Estimates, from a fitted model

# ML-estimated fundamental band gap [electron volts]; ML-estimated thermal conductivity λ [W/(cm K)]; ML-estimated bulk modulus [GPa]
I$_{2}$O$_{7}$ is 3.1 0.056 28
KBiP1.98As0.02S6 is 2.3 0.0085 24
PO2Cl is 7.0 0.0304 12
CdBaSiS$_{4}$ is 3.7 0.0103 38
MnAs$_{0.95}$Se$_{3}$I$_{0.05}$ [R$\bar{3}$] is 1.5 0.0270 31
sodium nickel oxide Na$_{14}$Ni$_{2}$O$_{9}$ is 2.1 0.0292 57
ZrCs$_{2}$Br$_{2}$Cl$_{4}$ is 4.0 0.0056 13
Nd3AlS6 is 2.7 0.0131 74
Sr$_{0.2}$Ba$_{0.8}$Ag$_{2}$SnSe$_{4}$ is 1.4 0.00437 35
Al0.8Ga0.2N is 5.3 0.273 200
TiS$_{2}$O$_{8}$ [P2$_{1}$3] is 3.4 0.0333 52
RbH$_{2}$I$_{2.7}$Br$_{0.3}$O$_{9}$ is 3.9 0.0072 25
Rb4CuSb2Cl12 is 1.3 0.00477 17
Na$_{3}$Rb$_{3}$SbAs$_{3}$S$_{10}$ is 2.2 0.0065 18
cesium terbium selenide CsTbSe$_{2}$ is 2.9 0.0158 39
TlAlS2 is 2.7 0.0105 33
cesium cerium bromide Cs$_{3}$CeBr$_{6}$ is 3.2 0.0053 13
RbAg2PSe4 is 2.2 0.00389 33
N$_{2}$HgSi is 2.6 0.080 160
LiBS$_{2}$ [I$\bar{4}$2d] is 4.2 0.105 73
InSb$_{0.25}$As$_{0.75}$ is 0.20 0.080 56
Cu$_{0.97}$Ag$_{0.03}$SmTeO is 2.2 0.0186 78
cerium silver antimonide Ce$_{3}$Ag$_{3}$Sb$_{4}$ is 0.33 0.0150 68
Cs$_{1.92}$Li$_{0.08}$KYF$_{6}$ is 9.7 0.0105 32
BaCuAs0.85P0.15 is 0.9 0.0221 56
copper lithium gallium oxide Cu$_{0.2}$Li$_{0.8}$GaO$_{2}$ [Pna2$_{1}$] is 3.1 0.058 100
sodium chloride NaCl$_{2}$ is 3.8 0.0126 15
barium zirconium nitride Ba$_{5}$Zr$_{2}$N$_{6}$ [P$\bar{1}$] is 1.6 0.0161 65
potassium zirconium selenide K$_{4}$Zr$_{3}$Se$_{14}$ is 1.9 0.0119 25
europium cadmium antimonide EuCd$_{3}$Sb$_{3}$ is 0.48 0.0131 41
BaSe$_{2}$O$_{5}$ is 4.4 0.0145 31
Ge$_{0.98}$Si$_{0.02}$O$_{2}$ is 4.9 0.215 80